Please note that all values here are machine-learned estimates of the indicated method's results, not actual calculations or measurements. Some random noise has been added.

The predicted neutral-pair binding energy for a single Nb interstitial with As on the Si sublattice as its nearest neighbour in silicon, using ML-predicted HSE06, is 0.52 eV.
System: substitutional Ba on the Si site as a nearest neighbour of Ba at a site normally held by Si in Si (Fd-3m); functional: ML-predicted HSE06; defect binding energy (pair and separate parts all uncharged, positive means bound): about 2.2 eV.
In the ML-predicted HSE06 description of substitutional Au on the Si site and the Zn interstitial on neighbouring sites in SiGe (F-43m), the neutral binding energy (referenced to the two isolated neutral defects, positive if pairing is favoured) is 2.0 eV.
For the 1NN complex of substitutional O on the Ge site with one Mo atom in place of a host Ge atom in germanium, the ML-predicted HSE06 neutral complex binding energy is 2.3 eV.
Result for Cd on the Si sublattice adjacent to Co on the Ge sublattice in SiGe (F-43m) (remark: all defects neutral), ML-predicted HSE06 level, binding energy: 0.4 eV.
